{"compound": "SrTe2O7", "space_group": "P212121", "system": "(100) facet", "method": "ML-r2SCAN+rVV10", "ionization energy [eV]": 7.11}